ML estimates for materials that may not exist (not simulated directly):

Th7SiO16 [Immm] | ML-r²SCAN+U | shear modulus: 72 GPa
Li3Mg2Al3Ge7S22 [P-1] | ML-r2SCAN | bulk modulus: 27.9 GPa
amorphous Sn82Ga9W7Ge2 oxide | ML-r²SCAN+rVV10 (remark: a learned potential made the glass) | Young's modulus: 120 GPa
cuprous sulfide [P43212], Ho replacing Cu, growth conditions giving the lowest defect formation energy | ML-r²SCAN with HSE06 band edges (remark: further charges may be stable) | formation energy with Fermi level in mid gap: 2.99 eV
amorphous LaSiMgTiOxNy (La:Si:Mg:Ti = 55:30:10:5, O:N = 85:15) | an ML model of a learned potential | density: 5.06 g/cm³
Ho2Pd2In [P4/mbm] | ML-r2SCAN | plasma frequency: 3.97 eV
AgCdAlSe3 [C2221] | ML-HSE06 | predicted band gap: 1.92 eV
amorphous In0.31Ge0.43Se0.09S0.17 | ML-r²SCAN+rVV10 (remark: a learned potential made the glass) | density: 5.38 g/cm³